# Values estimated by a neural network for possibly hypothetical materials

| formula | space group | case | method | migration barrier [eV] |
|---|---|---|---|---|
| K3Ag5Hg4Ge4S16 | P21/c | Ag migration by the vacancy mechanism, charge: 1, path: the easiest | ML-r2SCAN on a learned potential's paths | 0.65 |